* CoRu$_4$Ir$_4$ (I4/mmm, tetragonal): ML-r2SCAN R(550 nm) 75.8 %